Surrogate-model predictions

At the ML-estimated r2SCAN+rVV10 level, ZnSnP2(110) (I-42d) on a PbF2(110) (Fm-3m) substrate shows a work of separation W_sep of 0.89 J m-2. According to ML-estimated r2SCAN+rVV10, P-3m1 Ti2O(0001) on Fm-3m Yb(110) has a work of separation W_sep of 2.38 J m-2. At the ML-estimated r2SCAN+rVV10 level, P63/mmc WS2(0001) on P4mm PbTiO3(100) shows a work of separation W_sep of 0.46 J m-2. At the ML-estimated r2SCAN+rVV10 level, Al(100) (Fm-3m) on a HoTe(100) (Fm-3m) substrate shows a work of separation W_sep of 1.2 J m-2. According to ML-estimated r2SCAN+rVV10, ZrPtGe(100) (Pnma) on a Hf5Te4(110) (I4/m) substrate has a work of separation W_sep of 2.07 J m-2. According to ML-estimated r2SCAN+rVV10, P21/c Ca3WO6(010) on R3m MoS2(0001) has a work of separation W_sep of 0.41 J m-2. According to ML-estimated r2SCAN+rVV10, Co(100) (Fm-3m) on an IrSi(011) (Pnma) substrate has a work of separation W_sep of 3.44 J m-2. According to ML-estimated r2SCAN+rVV10, Pt(001) on a W2C(111) (ζ-Fe2N structure) substrate (remark: this method has passed no lab check, and failed one on pairs that react) has a work of separation W_sep of 4.53 J m-2. At the ML-estimated r2SCAN+rVV10 level, R-3c Fe2O3(10-11) on P4/mbm KAlF4(001) shows a work of separation W_sep of 0.38 J m-2. At the ML-estimated r2SCAN+rVV10 level, AuZn(100) (Pm-3m) on an AlF3(01-12) (R-3c) substrate (remark: this method failed a lab check: work of separation) shows a work of separation W_sep of 0.46 J m-2. At the ML-estimated r2SCAN+rVV10 level, CdF2(111) (Fm-3m) on a BaCu2O2(100) (I41/amd) substrate shows a work of separation W_sep of 0.82 J m-2. According to ML-estimated r2SCAN+rVV10, Al(111) on a TiC(001) (rock salt structure) substrate (remark: this method has passed no lab check, and failed one on pairs that react) has a work of separation W_sep of 2.04 J m-2. At the ML-estimated r2SCAN+rVV10 level, Pd3Te2(010) (Cmcm) on a ZnSb(100) (Pbca) substrate (remark: this method failed a lab check: work of separation) shows a work of separation W_sep of 1.1 J m-2. According to ML-estimated r2SCAN+rVV10, ThSe(100) (Fm-3m) on an AcH2(111) (Fm-3m) substrate has a work of separation W_sep of 1 J m-2. At the ML-estimated r2SCAN+rVV10 level, BaHCl(001) (P4/nmm) on a Cu2CdSiTe4(001) (I-42m) substrate shows a work of separation W_sep of 0.36 J m-2. At the ML-estimated r2SCAN+rVV10 level, Ag(110) (Fm-3m) on a Cu2HgSiTe4(110) (I-42m) substrate (remark: this method failed a lab check: work of separation) shows a work of separation W_sep of 1.24 J m-2. According to ML-estimated r2SCAN+rVV10, SrGa4(101) (I4/mmm) on a BN(110) (F-43m) substrate (remark: this method failed a lab check: work of separation) has a work of separation W_sep of 0.96 J m-2. According to ML-estimated r2SCAN+rVV10, Bi(0001) on a BaWO4(001) (scheelite structure) substrate (remark: this method failed a lab check: a work of adhesion's change between two substrates) has a work of separation W_sep of 0.27 J m-2. According to ML-estimated r2SCAN+rVV10, ScNi2(110) (Fd-3m) on a Ge(110) (Fd-3m) substrate (remark: this method failed a lab check: work of separation) has a work of separation W_sep of 3.33 J m-2. According to ML-estimated r2SCAN+rVV10, Pmn21 WTe2(001) on P4/mbm Nb3B2(110) has a work of separation W_sep of 1.75 J m-2. According to ML-estimated r2SCAN+rVV10, SiC(110) (F-43m) on a MoTe2(0001) (P63/mmc) substrate has a work of separation W_sep of 0.5 J m-2. According to ML-estimated r2SCAN+rVV10, SrTl(110) (Pm-3m) on a LaH2(111) (Fm-3m) substrate has a work of separation W_sep of 1.04 J m-2. According to ML-estimated r2SCAN+rVV10, Sr2Ru3O10(100) (C2/m) on a TaIr3(110) (Pm-3m) substrate has a work of separation W_sep of 3.41 J m-2. At the ML-estimated r2SCAN+rVV10 level, WSi2(001) (I4/mmm) on a NaAlF4(010) (Cmcm) substrate (remark: this method failed a lab check: work of separation) shows a work of separation W_sep of 0.23 J m-2. According to ML-estimated r2SCAN+rVV10, RuB2(001) (Pmmn) on a Co2MnSi(110) (Fm-3m) substrate has a work of separation W_sep of 3.47 J m-2. According to ML-estimated r2SCAN+rVV10, BaTiO3(010) (Amm2) on a ZnGa2O4(110) (Fd-3m) substrate has a work of separation W_sep of 2.47 J m-2. According to ML-estimated r2SCAN+rVV10, FeAl3Si2(110) (Pbcn) on a Ta3B2(110) (P4/mbm) substrate has a work of separation W_sep of 4.08 J m-2. According to ML-estimated r2SCAN+rVV10, NdTe(100) (Fm-3m) on a Ca4P2O(001) (I4/mmm) substrate (remark: this method failed a lab check: work of separation) has a work of separation W_sep of 1.2 J m-2. According to ML-estimated r2SCAN+rVV10, Pmmn Cu3Sn(100) on P63/mmc Zn(0001) has a work of separation W_sep of 1.58 J m-2. At the ML-estimated r2SCAN+rVV10 level, CuScS2(11-20) (P3m1) on a CaPtO3(011) (Cmcm) substrate shows a work of separation W_sep of 1.73 J m-2. According to ML-estimated r2SCAN+rVV10, Ta2GaC(0001) (P63/mmc) on a PbI2(0001) (P63mc) substrate (remark: this method failed a lab check: work of separation) has a work of separation W_sep of 0.7 J m-2. According to ML-estimated r2SCAN+rVV10, TaC(100) (Fm-3m) on a GaSe(0001) (P-6m2) substrate (remark: this method failed a lab check: work of separation) has a work of separation W_sep of 0.59 J m-2.